Estimates, from a fitted model

# ML-estimated band gap [eV]; ML-estimated formation enthalpy [eV per atom]; ML-estimated T_m [K]
MnBa2Ge2O7: 3.64 -2.5 1650
LiAsSn2O4: 2.29 -1.7 1115
Co2NdSb2O9: 2.23 -2.0 1686
Ag2Hg3S4: 1.78 -0.21 874
Sr0.98Ba0.02BeGeSe4: 2.47 -1.1 1245
RbNdTe2O8: 3.17 -1.9 1488
Ba2As1.35Bi0.65Se5: 1.23 -1.2 1152
InScBa2O5 [Cmc2_1, No. 36]: 3.79 -3.0 1983
AlAs0.7Sb0.3: 1.75 -0.48 1614
LiFe2AsRh4O11: 1.47 -1.3 1446
Hg2K2Se3 [P2_1/c, No. 14]: 1.89 -0.78 899
CMnN2: 3.50 -0.21 1354
Zn0.6Hg0.4O: 2.42 -1.2 1192
Tl0.25B0.75N: 3.07 -0.63 1331
WTlSr2O6: 2.77 -2.5 1830
AlNb4S1.6Te6.4: 0.07 -0.76 1498